Surrogate-model predictions

Compound  Functional  Remark  Work of separation [J m-2]
Pa-3 PdAs2(110) on I-42d CdSnAs2(110)  ML-estimated r2SCAN+rVV10  this method failed a lab check: work of separation  1.22
Pmmn TaNi3(001) on P63mc AlN(10-10)  ML-estimated r2SCAN+rVV10  this method failed a lab check: work of separation  2.67
PtSe2(0001) (P-3m1) on top of NiS(10-11) (R3m)  ML-estimated r2SCAN+rVV10  -  0.31
Si(110) (Fd-3m) on top of Gd3NbO7(100) (Cmcm)  ML-estimated r2SCAN+rVV10  -  1.51
F-43m GaP(110) on F-43m ScPtSb(110)  ML-estimated r2SCAN+rVV10  -  1.33
Rb2Te(111) (Fm-3m) on top of B(01-12) (R-3m)  ML-estimated r2SCAN+rVV10  -  0.56
BaNbO3(110) (Pm-3m) on top of MnO2(110) (P42/mnm)  ML-estimated r2SCAN+rVV10  this method failed a lab check: work of separation  1.68
C2/c GdNbO4(110) on F-43m TiPtGe(110)  ML-estimated r2SCAN+rVV10  -  1.87
P4/mbm Mo3B2(100) on R-3 CaSnF6(01-12)  ML-estimated r2SCAN+rVV10  this method failed a lab check: work of separation  1.76
AlInP2(100) (P-4m2) [zincblende (110)] on top of NaCl(100) (Fm-3m)  ML-estimated r2SCAN+rVV10  -  0.42
Co2AlSi2(11-20) (P-3m1) on top of CeO2(110) (Fm-3m)  ML-estimated r2SCAN+rVV10  this method failed a lab check: work of separation  1.68
HfC(001) with a Cu(001) overlayer  ML-estimated r2SCAN+rVV10  this method has passed no lab check, and failed one on pairs that react  2.49
YbPd(110) (Pm-3m) on top of ThCu2P2(0001) (P-3m1)  ML-estimated r2SCAN+rVV10  this method failed a lab check: work of separation  2.05
HfN(100) (Fm-3m) on top of Ta2GaC(0001) (P63/mmc)  ML-estimated r2SCAN+rVV10  -  3.07
TaON(111) (P21/c) on top of BaO(100) (Fm-3m)  ML-estimated r2SCAN+rVV10  -  0.65
Fm-3m HoTe(100) on P4/mmm TaRu(101)  ML-estimated r2SCAN+rVV10  -  2.15
ScGe(111) (Cmcm) on top of Hf5Ge3(10-10) (P63/mcm)  ML-estimated r2SCAN+rVV10  -  3.09
V3Si(100) (Pm-3n) on top of TlErS2(0001) (R-3m)  ML-estimated r2SCAN+rVV10  this method failed a lab check: work of separation  1.17
Cr(110) (Im-3m) on top of P2O5(100) (Pnma)  ML-estimated r2SCAN+rVV10  this method failed a lab check: work of separation  0.44
Sc3InN(110) (Pm-3m) on top of CdSnAs2(110) (I-42d)  ML-estimated r2SCAN+rVV10  this method failed a lab check: work of separation  2.29
Fm-3m Rh(100) on Pm-3m NbIr3(110)  ML-estimated r2SCAN+rVV10  -  5.65
PaN(100) (Fm-3m) on top of TaAs2(10-1) (C2/m)  ML-estimated r2SCAN+rVV10  -  2.12
Pm-3m CsAu(100) on F-43m CdSe(100)  ML-estimated r2SCAN+rVV10  -  1.17
Pm-3m PaIr3(111) on Cm ScAl3N4(010) [wurtzite (11-20)]  ML-estimated r2SCAN+rVV10  this method failed a lab check: work of separation  2.51